ML estimates for possibly hypothetical materials (not simulated directly)

At the ML-r2SCAN+rVV10 level, the (110) surface of HgLa2SiAs4 (space group I-42m) shows a surface energy of 0.88 J/m².
According to ML-r2SCAN, the (010) surface of ZnSn2Cl6 (space group C2/c) has a surface energy of 0.08 J/m².
According to ML-r2SCAN, the (211) surface of La5Mg4Zn4 (space group I4/m) has a surface energy of 0.90 J/m².
At the ML-r2SCAN+rVV10 level, the (100) surface of BaYIrS3 (space group Cmcm) shows a surface energy of 0.94 J/m².